Surrogate-model predictions

At the ML-estimated HSE06 level, a pair made of a Se-for-O substitution and a Zr-for-Sc substitution (Se(O)–Zr(Sc)) in cubic Sc₂O₃ (remark: shallow levels aren't counted) shows a trap depth E_c − E_t (+1/-1) of 0.73 eV.

At the estimated HSE06 level, a pair made of a P-for-O substitution and a Sn-for-Hf substitution (P(O)–Sn(Hf)) in polar orthorhombic HfO₂ (Pca2₁, orthorhombic) (remark: shallow levels aren't counted) shows a trap depth E_c − E_t (+5/+3) of 4.13 eV.